According to ML-HSE06 with spin–orbit coupling, the AlGaSb (Al fraction 0.875)/AlSb heterojunction on In0.625Al0.375As(001) (remark: this method failed a lab check) has an Ec(second layer) - Ec(first layer) of -0.02 eV. At the ML-r2SCAN+rVV10 with HSE06 band edges level, O substituting for Se in In3AsSe3 (space group Cm) (growth conditions giving the lowest defect formation energy) (remark: further charges may be stable) shows a defect formation energy at mid-gap of 0.64 eV. At the ML-r2SCAN+rVV10 level, glassy Ge55Si26Se19 (remark: a learned potential made the glass) shows a density (d) of 4.47 g/cm^3. According to ML-r²SCAN, the neutral O vacancy in Sr2TiGeO6 (space group P4/mmm) (O-rich growth conditions) has a defect formation enthalpy ΔHf of 4.17 eV. At the ML-optB86b-vdW level, Na2ZnAsH (space group P21/m) shows a formation energy per atom of -0.38 eV/atom. According to ML-HSE, CsZr6Se8 (space group P-3) has a predicted E_gap of 0.00 eV. According to ML-r²SCAN, a (010)-oriented HfZr4Se surface (space group C2/c) has a work function Φ of 3.51 eV. At the ML-HSE level, AuAlTeS (space group Cc) shows an optical dielectric constant of 6.91.